Predictions of a model fitted to DFT for possibly hypothetical materials (not first-principles results):

MgAg3Al in P21/c; ML-DFT-r2SCAN; plasma frequency 5.7 eV
CaO in Pnma, (011) surface; ML-r2SCAN+D4; E_surf 1.1 J/m²
HoSc6Ge3SbO19 in P6322; ML-DFT-r2SCAN; bulk modulus B 182 GPa
PtMgP8F24 in Amm2, (101)-oriented surface; ML-r2SCAN+rVV10; E_vac − E_VBM 6.6 eV
YIn3Fe2TcNi3 in P4/mmm; ML-DFT-r2SCAN; bulk modulus B 125 GPa
Ta3V on amorphous ZrO2; ML-DFT-r2SCAN (remark: a learned potential made the glass; this method failed a lab check); eWF 3.9 eV
Mo in Im-3m, dilute Sr solute; ML-DFT-r2SCAN; solution energy referenced to the solute's elemental chemical potential 4.8 eV
Li4Ag2SbAsS8 in P1; ML-DFT-r2SCAN; formation energy from the elements -0.7 eV atom⁻¹
a-Ta0.6Ti0.4O2.3 deposited on GaN; ML-r2SCAN with hybrid band edges (remark: a learned potential made the glass; this method failed a lab check); conduction band offset (CBO, barrier for electrons) 1.0 eV
Sc7Bi2Te2S2 in P-3m1, (0001)-oriented surface; ML-RPBE; RPBE-calculated adsorption energy E_ads for OH -2.3 eV
amorphous (PbO)0.816(P2O5)0.117(CaO)0.067; ML-r2SCAN+rVV10 (remark: a learned potential made the glass); dens. 7.2 g/cc
Er2OsAg in Fm-3m; ML-DFT-r2SCAN; formation energy from the elements -0.3 eV atom⁻¹
In(101) deposited on NaCl(110); ML-r2SCAN+rVV10 with HSE06 band edges; Schottky barrier height for electrons 2.5 eV
amorphous Te27Ga5Se68; ML-r2SCAN+D3 (remark: a learned potential made the glass); predicted gap without tail states 1.1 eV
GaAl3O6 in R-3, N substitutional on O (NO), growth conditions giving the lowest defect formation energy; ML-r2SCAN with HSE06 band edges (remark: further charges may be stable); defect formation enthalpy with the Fermi energy at midgap 2.5 eV
amorphous (SiO2)0.876(K2O)0.084(Na2O)0.039; ML-r2SCAN+rVV10 (remark: a learned potential made the glass); dens. 2.2 g/cc
amorphous Si19B71P10; ML-DFT-r2SCAN (remark: a learned potential made the glass); formation energy relative to the pure elements 0.1 eV atom⁻¹
PdSn on AlN(0001); ML-r2SCAN with HSE06 band edges (remark: this method failed a lab check); Schottky barrier height for electrons 2.6 eV
amorphous In12Ge9Se79; ML-r2SCAN with HSE06's shift (remark: a learned potential made the glass; this method failed a lab check); predicted Tauc gap 1.4 eV
Mg3Zn4In6Ga27Sn2 in Pn-3; ML-DFT-r2SCAN; formation energy from the elements 0.0 eV atom⁻¹
InAl2F9 in P321; ML-DFT-r2SCAN; electron band mass 0.7 m_0
HfW2(110) [Fd-3m]/YCrO3(100) [Pnma] Schottky contact; ML-r2SCAN+rVV10 with HSE06 band edges (remark: this method failed a lab check); Schottky barrier height for electrons 1.5 eV
Mg2Ge in Fm-3m; ML-GW (G0W0@r2SCAN); predicted band gap 0.7 eV
amorphous (SiO2)0.636(La2O3)0.156(TiO2)0.185(ZrO2)0.023; ML-r2SCAN with HSE06's shift (remark: a learned potential made the glass; this method failed a lab check); predicted Tauc gap 4.6 eV